{"compound": "TaRhAu", "space_group": "Imm2", "method": "ML-r2SCAN meta-GGA", "bulk modulus [GPa]": 234}
{"compound": "SrLaPd2Bi2", "space_group": "P3m1", "method": "ML-r2SCAN meta-GGA", "bulk modulus [GPa]": 62}
{"compound": "SrNd3Dy9Th3", "space_group": "Imm2", "method": "ML-r²SCAN+rVV10", "bulk modulus [GPa]": 39.7}
{"compound": "Ir2PtZn4", "space_group": "Cmmm", "method": "ML-r2SCAN meta-GGA", "bulk modulus [GPa]": 179}
{"compound": "KLiMoO4·H2O", "space_group": "Pbca", "method": "ML-r2SCAN meta-GGA", "bulk modulus [GPa]": 29.3}
{"compound": "Bi3Ba4ZrSi4", "space_group": "P-42m", "method": "ML-r²SCAN+rVV10", "bulk modulus [GPa]": 35.7}
{"compound": "YAlZn4Ge3", "space_group": "R3", "method": "ML-r2SCAN meta-GGA", "bulk modulus [GPa]": 76}
{"compound": "BaSn(AlO3)2", "space_group": "R-3", "method": "ML-r2SCAN meta-GGA", "bulk modulus [GPa]": 109}
{"compound": "Ca2YNi5Pt4", "space_group": "P4/mbm", "method": "ML-r2SCAN meta-GGA", "bulk modulus [GPa]": 142}
{"compound": "Na3ScPu2Se6", "space_group": "C2/m", "method": "ML-r²SCAN+rVV10", "bulk modulus [GPa]": 43.5}
{"compound": "NaAgGa2S4", "space_group": "P63/mcm", "method": "ML-r2SCAN meta-GGA", "bulk modulus [GPa]": 54}
{"compound": "La2ZnIn3", "space_group": "Fmmm", "method": "ML-r2SCAN meta-GGA", "bulk modulus [GPa]": 58}
{"compound": "Ta8Nb", "space_group": "I4/mmm", "method": "ML-r2SCAN meta-GGA", "bulk modulus [GPa]": 198}
{"compound": "Nb5N6", "space_group": "P4/mmm", "method": "ML-r2SCAN meta-GGA", "bulk modulus [GPa]": 306}
{"compound": "ZnB2SnN4", "space_group": "I-42m", "method": "ML-r2SCAN meta-GGA", "bulk modulus [GPa]": 231}
{"compound": "Ba9Be2CoZr12O36", "space_group": "P1", "method": "ML-r2SCAN meta-GGA", "bulk modulus [GPa]": 144}
{"compound": "VCrNi5Ir3Pt7", "space_group": "P-1", "method": "ML-r2SCAN meta-GGA", "bulk modulus [GPa]": 253}
{"compound": "KPdSb", "space_group": "Immm", "method": "ML-r2SCAN meta-GGA", "bulk modulus [GPa]": 33.2}
{"compound": "La3MgSn2", "space_group": "Immm", "method": "ML-r2SCAN meta-GGA", "bulk modulus [GPa]": 48.1}
{"compound": "Ca2Rh3ScAl4", "space_group": "P-4m2", "method": "ML-r2SCAN meta-GGA", "bulk modulus [GPa]": 91}
{"compound": "LuTa2N2", "space_group": "P-3m1", "method": "ML-r2SCAN meta-GGA", "bulk modulus [GPa]": 240}
{"compound": "Mg2MnPuO6", "space_group": "R3", "method": "ML-r²SCAN+U", "bulk modulus [GPa]": 168}
{"compound": "LiCaZn2InSe4S3", "space_group": "P-1", "method": "ML-r2SCAN meta-GGA", "bulk modulus [GPa]": 41.6}
{"compound": "Ti3MoMn4", "space_group": "Im-3m", "method": "ML-r2SCAN meta-GGA", "bulk modulus [GPa]": 168}